Panel (b): Cd0.89Zn0.11Se, room-temperature ML-estimated band gap energy 1.39 eV.
Dy3SbSe6 has an ML-estimated bandgap of 1.3 eV.